{"compound": "FeDyS3", "space_group": "Pnma", "method": "ML-r2SCAN+U shifted to the HSE06 gap", "coefficient of direct absorption for 589 nm light [per μm]": 20.6}
{"compound": "NbTi2Ge6", "space_group": "C222", "method": "ML-r2SCAN", "B [GPa]": 135}
{"compound": "Au(111) on a BiOCl(001) (matlockite type) substrate", "method": "ML-r2SCAN+rVV10", "remark": "this method failed a lab check", "contact angle (CA) [deg]": 132}
{"compound": "Sr4CaGaBi3P", "space_group": "Pm", "method": "ML-r2SCAN", "real permittivity ε′ at 633 nm": 10.3}
{"compound": "MgBaH4", "space_group": "Cmc2_1", "method": "ML-r2SCAN", "average phonon frequency [1/cm]": 637}
{"compound": "InPtSm", "space_group": "R-3m", "method": "ML-r2SCAN", "imaginary part of the interband dielectric function at 1.25 eV": 23.5}
{"compound": "Cu2LiGe2", "space_group": "I4/mmm", "method": "ML-r2SCAN", "specific heat at constant volume at 298 K [J/(g K)]": 0.422}
{"compound": "B2NiRuO6", "space_group": "C2/c", "method": "ML-r2SCAN+U", "d ln μ/d ln V of the magnetic moment μ": 0.21}